Estimated by a model fitted to DFT

{"compound": "Pd₃Te₂(010) [Cmcm]/SrHg(110) [Pm3̄m]", "method": "surrogate r2SCAN+rVV10", "work of separation per unit area [J/m^2]": 1.86}